Properties predicted by machine learning for materials that may not exist (not calculations):

[ML-r2SCAN+U and HSE06] triclinic Co6CuSn2O9 (space group P-1, triclinic): high-frequency dielectric constant ε_∞ = 5.30